compound	symmetry	system	functional	remark	result
AuGa/AlN(000-1) stack	-	-	ML-r²SCAN with HSE06 band edges	this method failed a lab check	Schottky barrier to the conduction band 2.73 eV
Fe3Al2Ga	P-3m1	(10-12) surface	ML-r²SCAN	-	surface energy 1.60 J m⁻²
(NH4)2K3B4TaF22	#1	-	ML-HSE06	-	predicted energy gap 7.71 eV
BaF3	#11	-	ML-r²SCAN	-	effective hole mass 7.0 m0
zinc metagermanate (ZnGeO3)	#161	point defect H(i)	an ML model of the study of a defect (r²SCAN, against HSE06's band edges, with one trapped carrier's self-interaction removed)	further charges may be stable	ΔH_f of the defect at E_F = E_VBM + E_g/2 in its most favorable growth limit 0.24 eV
melt-quenched amorphous B0.41Al0.37W0.22O1.83	-	-	ML-r²SCAN	a learned potential made the glass	ε_s 6.09
Sr2Au2In	#127	-	ML-r²SCAN	-	predicted energy gap 0.00 eV
LiCaI3	R-3	-	ML-HSE06	-	predicted energy gap 5.01 eV